Surrogate-model predictions

crystal & method & remark & work of separation [J/m²] \\
\hline
tetragonal YB4 (001) on cubic V3Sn (100) & estimated r2SCAN+rVV10 & - & 4.13 \\
hexagonal Pt2Ge (10-10) on TiO2 (101) (I41/amd) & estimated r2SCAN+rVV10 & this method failed a lab check: work of separation & 0.73 \\
hexagonal Ru (10-11) on cubic BaF2 (111) & estimated r2SCAN+rVV10 & this method failed a lab check: work of separation & 0.75 \\
Cmce KO(010) on Pmn21 Cu2MgSiS4(110) & estimated r2SCAN+rVV10 & - & 0.54 \\
bcc K (110) on bcc Nb (110) & estimated r2SCAN+rVV10 & - & 0.82 \\
Pm-3m BaNbO3(100) on Pm-3m HfRu(111) & estimated r2SCAN+rVV10 & - & 2.59 \\
tetragonal TaO2 (100) on hexagonal TaSi2 (0001) & estimated r2SCAN+rVV10 & - & 2.06 \\
P-6m2 WC(11-20) on Fm-3m Ni(110) & estimated r2SCAN+rVV10 & - & 4.08 \\
AlB2-type YSi2 (10-11) on cubic NdSe (100) & estimated r2SCAN+rVV10 & - & 1.18 \\
Pb(111) on B-ended ReB2(0001) (rhenium diboride structure) & estimated r2SCAN+rVV10 & this method has passed no lab check, and failed one on pairs that react & 1.01 \\
cubic FeNi3 (100) on cubic Ge (111) & estimated r2SCAN+rVV10 & this method failed a lab check: work of separation & 2.92 \\
F-43m AlAs(110) on I-42d CuGaSe2(103) & estimated r2SCAN+rVV10 & - & 0.88 \\
tetragonal Sn (110) on fcc Au (100) & estimated r2SCAN+rVV10 & - & 2.03 \\
P21/c MoO2(100) on R-3m PdCoO2(0001) & estimated r2SCAN+rVV10 & - & 2.93 \\
cubic RuAl (100) on cubic HfO2 (110) & estimated r2SCAN+rVV10 & this method failed a lab check: work of separation & 2.11 \\
rhombohedral KTbS2 (10-14) on fluorite-type HgF2 (110) & estimated r2SCAN+rVV10 & - & 1.35 \\
cubic Nb3Sn (100) on C15 ZrW2 (110) & estimated r2SCAN+rVV10 & - & 4.65 \\
rock-salt NdTe (100) on rock-salt TbTe (100) & estimated r2SCAN+rVV10 & - & 1.13 \\
orthorhombic CaTi2O4 (021) on hexagonal InN (10-10) & estimated r2SCAN+rVV10 & this method failed a lab check: work of separation & 2.73 \\
Sr(001) on MoSi2(110) (molybdenum disilicide structure) & estimated r2SCAN+rVV10 & this method has passed no lab check, and failed one on pairs that react & 1.5 \\
hexagonal Cr2AlC (0001) on bcc V (111) & estimated r2SCAN+rVV10 & - & 5.11 \\
cubic SrSe (100) on rhombohedral YOF (0001) & estimated r2SCAN+rVV10 & - & 0.36 \\
I41/amd WB(001) on P6/mmm VB2(10-12) & estimated r2SCAN+rVV10 & - & 5.08 \\
α-V2C (010) on orthorhombic Co2Si (101) & estimated r2SCAN+rVV10 & - & 5.06 \\
D03 Fe3Si (100) on trigonal MgBr2 (0001) & estimated r2SCAN+rVV10 & this method failed a lab check: work of separation & 0.22 \\
fcc Co (100) on cubic SnTe (110) & estimated r2SCAN+rVV10 & this method failed a lab check: work of separation & 2.11 \\
Hf(0001) on B-ended TiB2(0001) (aluminium diboride structure) & estimated r2SCAN+rVV10 & this method has passed no lab check, and failed one on pairs that react & 7.87 \\
B-terminated aluminium diboride-type TiB2 (0001) with a Sb (0001) overlayer & estimated r2SCAN+rVV10 & this method has passed no lab check, and failed one on pairs that react & 1.4 \\
fcc Au (110) on cubic ScAl3 (100) & estimated r2SCAN+rVV10 & - & 3.17 \\